Estimates for ideal, clean interfaces

Crystal & Theory & Remark & Work of separation [J m⁻²] \\
\hline
GaAs(110) [F-43m]/CaCrO$_{4}$(101) [I4$_{1}$/amd] interface & ML-estimated r²SCAN+rVV10 & - & 0.6 \\
P6422 TaSi2(10-10) on R-3m AgInO2(01-12) & ML-estimated r²SCAN+rVV10 & this method failed a lab check: work of separation & 2.3 \\
TiSi$_{2}$(021) [Cmcm]/KErS$_{2}$(10-14) [R-3m] interface & ML-estimated r²SCAN+rVV10 & this method failed a lab check: work of separation & 0.6 \\
MgTiO$_{3}$(0001) with a Ca(111) overlayer & ML-estimated r²SCAN+rVV10 & this method failed a lab check: a work of adhesion's change between two substrates & 1.8 \\